ML estimates for known or invented materials (not calculations):

Crystal	Symmetry	Case	Theory	Remark	Valence band maximum below the vacuum level [eV]
CdNiO2 (cadmium nickel oxide)	Fd-3m	(111) face, from the bulk band edges	ML-HSE06	-	5.2
La12Sb3PO28	C2/m	(001) surface, from the bulk band edges	ML-r2SCAN	-	5.6
Mg4ZnSe5	R3m	(11-20) surface, from the bulk band edges	ML-HSE06	-	6.6
SrInAsO	P63mc	(10-10) face, from the bulk band edges	ML-HSE06	-	4.4
PbBiCu4FeS6	Pmc21	(010) face, from the bulk band edges	ML-HSE06	-	5.7
Te3SO8	P-1	(01-1) face, from the bulk band edges	ML-HSE06	-	7.1
SrCa2BN3	P4/mmm	(101) face, from the bulk band edges	ML-r2SCAN	-	1.9
RuSi2 (ruthenium silicide)	Cmce	(100) face, from the bulk band edges	ML-HSE06	-	4.5
Ca3Sn2O7 (calcium tin oxide)	Cmcm	(111) face, from the bulk band edges	ML-r2SCAN	-	5.8
NdHo3S6 (neodymium holmium sulfide)	P21/m	(10-1) face, from the bulk band edges	ML-HSE06	4f levels left out	6.1
Fr2Rb3AtO6	C2/m	(001) face, from the bulk band edges	ML-r2SCAN	-	2.6
CaSc2O(BO3)2	R32	(0001) face, from the bulk band edges	ML-HSE06	-	5.6